BaGd$_{2}$NO$_{7}$Rb$_{3}$Sc$_{2}$ (space group Cm); ML-r²SCAN+rVV10; shear modulus 52 GPa
ZnTe/In0.75Ga0.25As0.875P0.125 on InP(001); ML-HSE06+SOC (remark: this method failed a lab check); electron barrier from the first layer into the second -1.47 eV
amorphous P5As95; ML-r²SCAN+rVV10 (remark: a learned potential made the glass); Young's modulus 28.1 GPa
AlAsSb (Sb content 12.5%)/In$_{0.875}$Ga$_{0.125}$As$_{0.8125}$Sb$_{0.1875}$, coherently strained to (001)-oriented InAs; ML-HSE06+SOC (remark: this method failed a lab check); electron barrier from the first layer into the second -0.77 eV
Y6ZrAu2 (space group Immm), Zr and Au on each other's sites, charge: 0; ML-r2SCAN; energy to exchange two nearby atoms 0.95 eV
HoTl(110) contact to Si$_{2}$CN$_{4}$(100); ML-r²SCAN+rVV10 with HSE06 band edges (remark: this method failed a lab check; 4f levels left out); electron barrier 2.56 eV
YPtB4 (space group Pbam); ML-r²SCAN, quasi-harmonic to first order; mean linear thermal expansion at 300 K by r2SCAN 7.4 10⁻⁶/K
amorphous Si86Y11Al3 oxide; ML-r2SCAN (remark: a learned potential made the glass); predicted gap with tail states 4.96 eV
SrCaMnWO6 (space group F-43m), (210) surface, from the bulk band edges; ML-r²SCAN+U; ionization potential 4.25 eV
I$_{8}$PbTl$_{6}$ (space group Fm$\bar{3}$m); ML-r2SCAN; bulk modulus 13.8 GPa
Sr3AgN (space group Pm-3m); ML-r²SCAN+rVV10; predicted band gap 0.00 eV
MgPd$_{3}$Y$_{4}$ (space group Pm); ML-r2SCAN; plasma frequency 2.75 eV